Surrogate-model predictions

Q: What does surrogate r²SCAN+rVV10 give for the Fd3̄m TiW(111) [bcc (111)]/P4/mmm TaRu(101) interface?
A: The work of interfacial separation is 4.35 J/m².

Q: What does surrogate r²SCAN+rVV10 give for the Pnnm FeP₂(010)/P4̄3m Cu₃TaS₄(110) interface?
A: The work of interfacial separation is 0.86 J/m².

Q: What does surrogate r²SCAN+rVV10 give for the P6₃/mcm Zr₅Ge₃(101̄0)/Fm3̄m NaCl(110) interface (remark: this method failed a lab check: work of separation)?
A: The work of interfacial separation is 0.9 J/m².

Q: What does surrogate r²SCAN+rVV10 give for the Pm3̄m VTc(110)/Fm3̄m ZrB₁₂(110) interface?
A: The work of interfacial separation is 5.8 J/m².

Task: estimate the surrogate r²SCAN+rVV10 result for Fm-3m Ag(100) on P63/mmc NbSe2(0001).
Answer: work of interfacial separation 1.25 J/m²

Q: What does surrogate r²SCAN+rVV10 give for the P6₃/mmc Ti₂AlC(0001)/Fm3̄m Mg₂Ge(111) interface (remark: this method failed a lab check: work of separation)?
A: The work of interfacial separation is 2.05 J/m².

Q: What does surrogate r²SCAN+rVV10 give for the P6₃/mmc Hf(0001)/I4/m Nb₅Te₄(110) interface?
A: The work of interfacial separation is 2.29 J/m².

Q: What does surrogate r²SCAN+rVV10 give for the Pm3̄m NiAl(110)/Cmcm HfGe₂(010) interface?
A: The work of interfacial separation is 2.79 J/m².

Task: estimate the surrogate r²SCAN+rVV10 result for the P4/nmm InBi(001)/P6₃mc AlN(101̄0) interface (remark: this method failed a lab check: work of separation).
Answer: work of interfacial separation 0.74 J/m²

Task: estimate the surrogate r²SCAN+rVV10 result for the P3̄m1 Zr₅Te₆(101̄1)/Fm3̄m SnF₃(100) interface (remark: this method failed a lab check: work of separation).
Answer: work of interfacial separation 0.51 J/m²

Q: What does surrogate r²SCAN+rVV10 give for the P2₁3 CoSi(110)/F4̄3m InAs(110) interface (remark: this method failed a lab check: work of separation)?
A: The work of interfacial separation is 1.47 J/m².

Task: estimate the surrogate r²SCAN+rVV10 result for the Fddd TiGe₂(111)/P2₁/c SrNb₂O₆(011) interface (remark: this method failed a lab check: work of separation).
Answer: work of interfacial separation 0.72 J/m²

Q: What does surrogate r²SCAN+rVV10 give for the P6₃/mmc Nb₂AlC(0001)/P6₃22 CaTa₄O₁₁(112̄0) interface (remark: this method failed a lab check: work of separation)?
A: The work of interfacial separation is 2.42 J/m².

Q: What does surrogate r²SCAN+rVV10 give for P6/mmm TaB2(10-11) on P-6m2 LiPd(10-11)?
A: The work of interfacial separation is 2.5 J/m².

Q: What does surrogate r²SCAN+rVV10 give for the Fm3̄m Rh₂P(111)/Ccce AuSn₄(010) interface?
A: The work of interfacial separation is 1.86 J/m².

Q: What does surrogate r²SCAN+rVV10 give for the Pm3̄m YAg(100)/C222₁ Y₃TaO₇(010) interface (remark: this method failed a lab check: work of separation)?
A: The work of interfacial separation is 1.57 J/m².